Learned estimates of DFT results for known or invented materials (not first-principles results)

With ML-r2SCAN shifted to the HSE06 gap, we obtain for MgSiHg4Ge2O11 in I-42m a n(0) of 1.96.